Surrogate-model predictions

[surrogate r²SCAN+rVV10] NaInSe2(10-14) (R-3m) with a Co2FeSi(110) (Fm-3m) overlayer (remark: this method failed a lab check: work of separation): work of separation = 1.2 J/m²
[surrogate r²SCAN+rVV10] RuGa2(111) (Fddd) with a Ni(100) (Fm-3m) overlayer (remark: this method failed a lab check: work of separation): work of separation = 3.5 J/m²
[surrogate r²SCAN+rVV10] InGaO3(0001) (P63/mmc) with a Co2Si(100) (Pnma) overlayer (remark: this method failed a lab check: work of separation): work of separation = 1.6 J/m²
[surrogate r²SCAN+rVV10] MgSiAs2(100) (I-42d) with a CdSe(110) (F-43m) overlayer: work of separation = 0.8 J/m²
[surrogate r²SCAN+rVV10] Ce(001)/TaN(001) (rock salt type) stack (remark: this method has passed no lab check, and failed one on pairs that react): work of separation = 2.2 J/m²
[surrogate r²SCAN+rVV10] Im-3m Ta(110) on R-3m NaScO2(10-14) (remark: this method failed a lab check: work of separation): work of separation = 1 J/m²
[surrogate r²SCAN+rVV10] ZrTe3(001) (P21/m) with an YB6(111) (Pm-3m) overlayer: work of separation = 0.6 J/m²
[surrogate r²SCAN+rVV10] Fd-3m YNi2(100) on C2/m TaSb2(20-1): work of separation = 2.5 J/m²
[surrogate r²SCAN+rVV10] ZnS(0001)B (P63mc) with a CaI2(0001) (P-3m1) overlayer: work of separation = 0.2 J/m²
[surrogate r²SCAN+rVV10] P213 PdGa(100) on R-3m B(01-12) (remark: this method failed a lab check: work of separation): work of separation = 3.1 J/m²
[surrogate r²SCAN+rVV10] AuSn(10-11) (P63/mmc) with a RuO2(110) (P42/mnm) overlayer: work of separation = 1.8 J/m²
[surrogate r²SCAN+rVV10] ZnSiO3(100) (C2/c) with a V6C5(0001) (P3112) overlayer (remark: this method failed a lab check: work of separation): work of separation = 1.2 J/m²
[surrogate r²SCAN+rVV10] F-43m BeS(110) on C2/m BaBiO3(111): work of separation = 1.6 J/m²
[surrogate r²SCAN+rVV10] R-3c Zr3O(11-23) on Fm-3m AgCl(110) (remark: this method failed a lab check: work of separation): work of separation = 2.3 J/m²
[surrogate r²SCAN+rVV10] MgCl2(0001) (P-3m1) with a Rb2Te(111) (Fm-3m) overlayer: work of separation = 0.2 J/m²
[surrogate r²SCAN+rVV10] Co(0001) on HfSiO4(101) (zircon structure) (remark: this method failed a lab check: a work of adhesion's change between two substrates): work of separation = 1.3 J/m²
[surrogate r²SCAN+rVV10] R-3c InF3(10-11) on Pnna GeAsSe(001): work of separation = 0.3 J/m²
[surrogate r²SCAN+rVV10] BiAlO3(11-20) (R3c) with a LaTe(100) (Fm-3m) overlayer (remark: this method failed a lab check: work of separation): work of separation = 1.7 J/m²
[surrogate r²SCAN+rVV10] Fm-3m Cu(111) on P6/mmm NdGa2(0001): work of separation = 2.8 J/m²
[surrogate r²SCAN+rVV10] GaP(110) (F-43m) with a Ta(100) (Im-3m) overlayer (remark: this method failed a lab check: work of separation): work of separation = 3.3 J/m²
[surrogate r²SCAN+rVV10] P-3m1 ZrTe2(0001) on F-43m LiZnP(110) (remark: this method failed a lab check: work of separation): work of separation = 0.4 J/m²
[surrogate r²SCAN+rVV10] HoMg(100) (Pm-3m) with an Ir3Si4(100) (Pnma) overlayer: work of separation = 3.8 J/m²
[surrogate r²SCAN+rVV10] Pm-3n Nb3Ge(100) on P-6m2 WC(11-20): work of separation = 5.4 J/m²
[surrogate r²SCAN+rVV10] Mo(100) (Im-3m) with a La(0001) (P63/mmc) overlayer: work of separation = 3.4 J/m²
[surrogate r²SCAN+rVV10] PbSe(100) (Fm-3m) with a V2AlC(0001) (P63/mmc) overlayer (remark: this method failed a lab check: work of separation): work of separation = 2.7 J/m²
[surrogate r²SCAN+rVV10] MgH2(100) (P42/mnm) with a BeO(11-20) (P63mc) overlayer: work of separation = 0.6 J/m²
[surrogate r²SCAN+rVV10] ZrRh3(111) (Pm-3m) with a La(0001) (P63/mmc) overlayer: work of separation = 3.6 J/m²
[surrogate r²SCAN+rVV10] ZnGa2O4(110) (Fd-3m) with a CuS2(100) (Pa-3) overlayer (remark: this method failed a lab check: work of separation): work of separation = 0.7 J/m²
[surrogate r²SCAN+rVV10] Bi2Se3(0001) (R-3m) with a PbBrF(001) (P4/nmm) overlayer: work of separation = 0.2 J/m²
[surrogate r²SCAN+rVV10] TbHg(100) (Pm-3m) with a HoS(100) (Fm-3m) overlayer: work of separation = 2 J/m²
[surrogate r²SCAN+rVV10] Mo2N(001) (I41/amd) with a Ca(110) (Fm-3m) overlayer: work of separation = 1.8 J/m²
[surrogate r²SCAN+rVV10] Fd-3m LuRh2(100) on P63/mmc Li3P(0001) (remark: this method failed a lab check: work of separation): work of separation = 2.1 J/m²